Machine-learning estimates for known or invented materials (not first-principles results)

1. BSe₃Tl₃ (P2₁/m, no. 11), Se-on-B antisite defect, defect formation energy minimized over growth conditions: ML-r2SCAN+rVV10 with HSE06 band edges (remark: further charges may be stable) formation energy (EF = Eg/2) 0.95 eV
2. InO₄SrTl (P2₁/m, no. 11), Sn-on-In substitution: an ML model of the study of a defect (r2SCAN+rVV10, against HSE06's band edges) (remark: further charges may be stable) defect formation energy E_f (EF at midgap, most favorable chemical potentials) -0.70 eV
3. AsO₄Sc (I4₁/amd, no. 141), Sc self-interstitial, defect formation energy minimized over growth conditions: ML-r2SCAN with HSE06 band edges (remark: further charges may be stable) formation energy (EF = Eg/2) 4.26 eV
4. KNaGeO3 (Pna21), interstitial O, in the growth that favours it most: ML-r2SCAN with HSE06 band edges (remark: further charges may be stable) formation energy (EF = Eg/2) 2.21 eV